A fitted model's guesses

Q: What does ML-r2SCAN+rVV10 give for glassy La-Ta-Ti-O (cation ratio La:Ta:Ti = 54:41:5) (remark: a learned potential made the glass)?
A: The formation energy E_f is -3.51 eV atom⁻¹.